Neural-network predictions for materials that may not exist.

## orthorhombic TiRu4Al5 (Cmmm)
ML-r2SCAN results
average sound velocity: 4.38 km s⁻¹

## monoclinic Cs5AlTe2Br4Cl12 (P2_1/c)
ML-r²SCAN+rVV10 results
average sound velocity: 1.56 km s⁻¹

## monoclinic Mg2GaTaN4 (P2_1)
ML-r2SCAN results
average sound velocity: 3.77 km s⁻¹

## KCd(NH)(NH2) (Pnma)
ML-r2SCAN results
average sound velocity: 1.95 km s⁻¹

## cubic Ag3VSe4 (P-43m)
ML-r2SCAN results
average sound velocity: 1.37 km s⁻¹

## triclinic C24H24CuN6Te8S2 (P-1)
ML-r²SCAN+rVV10 results
average sound velocity: 1.69 km s⁻¹

## La4Sn7Ge4P4S (I4mm)
ML-r2SCAN results
average sound velocity: 2.61 km s⁻¹

## monoclinic La2BeGeO6 (C2)
ML-r2SCAN results
average sound velocity: 3.71 km s⁻¹